ML-r2SCAN+rVV10 predicts that a bilayer of CrS3 (remark: this method failed a lab check) has a work of adhesion (Wad) of 0.326 J/m^2.
an ML model of a learned potential predicts that melt-quenched amorphous Ta24.9Si8.7O39.8N26.6 has a ρ_mass of 6.09 g/cm³.
ML-HSE06 hybrid DFT gives Ba7NbSi2N9 (Cm) an estimated bandgap of 2.39 eV.
ML-r2SCAN with HSE06 band edges gives the Mg(Cd) defect in MgCdSeS (R3m) (under the most favorable growth conditions for the defect) (remark: further charges may be stable) a defect formation energy with EF halfway between the VBM and CBM of 0.00 eV.
ML-HSE06 hybrid DFT predicts that the C(O) defect in orthorhombic aluminium molybdate (remark: further charges may be stable) has a transition level ε(0/−1) measured from the VBM of 3.71 eV.
ML-r2SCAN meta-GGA gives the dilute limit of Sn doping in zirconium (P6/mmm) a solution energy relative to the elemental solute of -1.23 eV.
ML-r2SCAN with HSE06 band edges gives the Mo(In) defect in Cu2InGaS4 (I-4) (remark: further charges may be stable) a transition level ε(0/−1) measured from the VBM of 1.73 eV.
ML-r2SCAN meta-GGA predicts that the (11-1) face of Ba4IrAg3 (Pm) has an electron work function of 2.36 eV.
an ML model of a dielectric-dependent hybrid+SOC predicts that β-Al0.75In0.5Ga0.75O3/β-AlGaO3 on β-Ga2O3(010) (remark: this method failed a lab check) has a barrier height for electrons going from β-Al0.75In0.5Ga0.75O3 to β-AlGaO3 of 1.14 eV.
ML-HSE06 hybrid DFT gives Ag2SbTe2 (P-1) an estimated bandgap of 0.38 eV.
ML-r2SCAN meta-GGA predicts that a neutral Ni vacancy in Ni12AlB5 (Immm) (Ni-rich) has a defect formation enthalpy ΔHf of 1.26 eV.
ML-r2SCAN with HSE06's shift predicts that amorphous Si4Sb56S40 (remark: a learned potential made the glass; this method failed a lab check) has an estimated Tauc band gap of 0.63 eV.
ML-r2SCAN+rVV10 gives Pd(111) in contact with zinc blende-structured SiC(110) (remark: this method failed a lab check) a separation work of 3.75 J/m^2.
ML-r2SCAN+rVV10 gives the (10-10) face of CsW3Te3 (P6_3/m) an electron work function of 2.69 eV.
ML-DFT (PBEsol) gives Ti3Ta2Nb2 (C2/m) an E_f of 0.04 eV atom⁻¹.
ML-r2SCAN meta-GGA predicts that Al0.65Hf0.24Zr0.11Ox glass (remark: a learned potential made the glass) has a static relative permittivity εr of 12.8.